| Compound | Space group | System | Method | Remark | Result |
|---|---|---|---|---|---|
| Hf2Ta6MnB12W3 | Cmcm, no. 63 | Hf–Ta antisite pair, charge: 0 | ML-DFT (r2SCAN) | - | defect formation energy E_form of a closely spaced antisite pair -0.03 eV |
| BaMgSnS4 | Fdd2, no. 43 | - | ML-r²SCAN+rVV10 | - | shear modulus G 15.8 GPa |
| VTi on amorphous Al2O3 | - | - | ML-DFT (r2SCAN) | a learned potential made the glass; this method failed a lab check | metal gate effective work function 3.73 eV |
| C5H12N2O3 | P2/c, no. 13 | - | ML-DFT (r2SCAN) | - | average linear thermal expansion coefficient at 300 K 22.3 ×10⁻⁶ K⁻¹ |
| Hf4TiAg4 | I4/m, no. 87 | Hf–Ti antisite pair, charge: 0 | ML-DFT (r2SCAN) | - | defect formation energy E_form of a closely spaced antisite pair 0.05 eV |
| PdSn contact to α-Ga2O3(11-20) | - | - | ML-DFT (r2SCAN) | - | interfacial energy γ 1.49 J/m² |
| B3O2S3 | I4/mmm, no. 139 | O vacancy diffusion, ion charge: -2, path: the easiest | ML-HSE06 on a learned potential's paths | - | diffusion energy barrier 1.44 eV |
| BaTiGe2O7 | C2, no. 5 | - | ML-DFT (r2SCAN) | - | static dielectric constant ε0 17.0 |
| non-crystalline SiBAlBaON (25 at.% Si, 6.3 at.% B, 3.3 at.% Al, 2.2 at.% Ba, 56.2 at.% O and 6.9 at.% N) | - | - | ML-r²SCAN+rVV10 | a learned potential made the glass | tensile modulus 66 GPa |
| SrCaMg2F8 | P321, no. 150 | - | ML-DFT (r2SCAN) | - | E_f -3.92 eV atom⁻¹ |
| TaTi3Zn5InN10 | P-1, no. 2 | point defect La_Ta, at the allowed chemical potentials that minimize its formation energy | ML-r²SCAN with HSE06 band edges | further charges may be stable | defect formation energy E^f for a mid-gap Fermi level 3.64 eV |
| MgCu5Ge2 | P4/mmm, no. 123 | - | ML-DFT (r2SCAN) | - | bulk modulus K 115 GPa |